compound, space group, method, universal elastic anisotropy (A_U)
Cs2ZrF6, #164, ML-DFT-r2SCAN, 0.43
C2H10N2O12Se4Be3, #15, ML-r2SCAN+rVV10, 1.83
ScZrTiIn, P4mm, ML-DFT-r2SCAN, 1.23
Y3ZnGa10Pd9, #160, ML-DFT-r2SCAN, 0.206
La3In3Pd2Pt3Rh, I-4m2, ML-DFT-r2SCAN, 0.34
Ag3SeCl, #146, ML-DFT-r2SCAN, 0.42
BiGdMoO6, #163, ML-DFT-r2SCAN, 0.68
V2TeO8, #97, ML-r2SCAN+rVV10, 4.0
Cu4TaIn3, #187, ML-DFT-r2SCAN, 0.36
Ca2Cu4SbAs3, #115, ML-DFT-r2SCAN, 0.245
Ti3Co2Ag, #123, ML-DFT-r2SCAN, 0.240
La4NiIn, P21/m, ML-DFT-r2SCAN, 1.06
Fr3WF8, #121, ML-r2SCAN+U, 0.76
GaAsSe3O, #1, ML-r2SCAN+rVV10, 2.24
Mo6MnRu5, #71, ML-DFT-r2SCAN, 0.38
BaPt3Ag4, #6, ML-DFT-r2SCAN, 0.58